Formula & Theory & Remark & CBO (second layer relative to the first layer) [eV] \\
\hline
AlAs0.5P0.5/GaP0.25Sb0.75 on GaAs(001) & ML-HSE06 + SOC & this method failed a lab check & 0.36 \\
interface of CdS with In₀.₂₅Al₀.₇₅As₀.₈₁₂₅P₀.₁₈₇₅, coherently strained to (110)-oriented GaAs & ML-HSE06 + SOC & this method failed a lab check & 0.79 \\
interface of In₀.₁₂₅Al₀.₈₇₅As₀.₀₆₂₅Sb₀.₉₃₇₅ with Al₀.₅₆₂₅Ga₀.₄₃₇₅As, coherently strained to (110)-oriented Al₀.₃₁₂₅Ga₀.₆₈₇₅P & ML-HSE06 + SOC & this method failed a lab check & 0.60 \\
interface of In₀.₂₅Ga₀.₇₅As with In₀.₃₇₅Al₀.₆₂₅As₀.₈₇₅P₀.₁₂₅, coherently strained to (110)-oriented AlAs & ML-HSE06 + SOC & this method failed a lab check & 0.34 \\
interface of In₀.₅Ga₀.₅As₀.₁₈₇₅P₀.₃₇₅Sb₀.₄₃₇₅ with AlAs, coherently strained to (001)-oriented GaAs & ML-HSE06 + SOC & this method failed a lab check & 0.10 \\
interface of InP₀.₉₃₇₅Sb₀.₀₆₂₅ with In₀.₅₆₂₅Al₀.₂₅Ga₀.₁₈₇₅As₀.₈₁₂₅P₀.₁₈₇₅, coherently strained to (001)-oriented In₀.₁₂₅Ga₀.₈₇₅As & ML-HSE06 + SOC & this method failed a lab check & 0.12 \\
In0.25Al0.375Ga0.375As/AlAs0.5P0.5 on InP(110) & ML-HSE06 + SOC & this method failed a lab check & 0.11 \\
interface of AlAs₀.₃₁₂₅Sb₀.₆₈₇₅ with In₀.₁₈₇₅Al₀.₈₁₂₅As₀.₆₈₇₅Sb₀.₃₁₂₅, coherently strained to (001)-oriented InP & ML-HSE06 + SOC & this method failed a lab check & 0.03 \\
Al0.875Ga0.125Sb/InAs on InAs(110) & ML-HSE06 + SOC & this method failed a lab check & -1.33 \\
In0.375Al0.3125Ga0.3125Sb/In0.625Al0.375As0.125Sb0.875 on GaAs0.125Sb0.875(001) & ML-HSE06 + SOC & this method failed a lab check & -0.09 \\
interface of GaAs₀.₉₃₇₅Sb₀.₀₆₂₅ with AlAs, coherently strained to (110)-oriented GaAs & ML-HSE06 + SOC & this method failed a lab check & 0.11 \\
GaAs0.625Sb0.375/GaAs0.5625P0.4375 on InP(001) & ML-HSE06 + SOC & this method failed a lab check & 0.08 \\
interface of Cd₀.₈₇₅Mg₀.₁₂₅Se with Hg₀.₅Cd₀.₅Te, coherently strained to (110)-oriented CdSe₀.₆₈₇₅Te₀.₃₁₂₅ & ML-HSE06 + SOC & this method failed a lab check & 0.10 \\
interface of In₀.₁₂₅Al₀.₃₁₂₅Ga₀.₅₆₂₅N with AlN, coherently strained to (0001)-oriented AlN & ML-HSE06 + SOC & this method failed a lab check & 1.51 \\
interface of In₀.₁₂₅Al₀.₈₇₅N with In₀.₁₂₅Al₀.₇₅Ga₀.₁₂₅N, coherently strained to (0001)-oriented ZnO & ML-HSE06 + SOC & this method failed a lab check & -0.15 \\
interface of In₀.₁₂₅Ga₀.₈₇₅As with Si₀.₄₃₇₅Ge₀.₅₆₂₅, coherently strained to (110)-oriented GaAs & ML-HSE06 + SOC & this method failed a lab check & 0.01 \\